Machine-learning estimates, not calculations

TaN(101̄0) [P6̄2m] deposited on Co₂FeAl(111) by ML-predicted r2SCAN+rVV10 -> work of separation 3.95 J/m²
Pnma Ni2Si(100) on Cmce Ga(001) by ML-predicted r2SCAN+rVV10 -> work of separation 2.65 J/m²
TiC(100) deposited on InGaP₂(001) [zincblende (100)] by ML-predicted r2SCAN+rVV10 (remark: this method failed a lab check: work of separation) -> work of separation 1.23 J/m²
bcc W(111) deposited on K₂O(111) by ML-predicted r2SCAN+rVV10 (remark: this method failed a lab check: work of separation) -> work of separation 2.23 J/m²
LaGa₂(0001) deposited on La₂Pd₂O₅(110) by ML-predicted r2SCAN+rVV10 (remark: this method failed a lab check: work of separation) -> work of separation 3.4 J/m²
Ta₂C(011̄1) deposited on SrNiF₆(112̄0) by ML-predicted r2SCAN+rVV10 (remark: this method failed a lab check: work of separation) -> work of separation 4.55 J/m²
TiIr₃(100) deposited on Ba₂Nb₅O₉(001) by ML-predicted r2SCAN+rVV10 -> work of separation 2 J/m²
Ge₂As₂Te₅(0001) deposited on AuBr(001) by ML-predicted r2SCAN+rVV10 -> work of separation 0.22 J/m²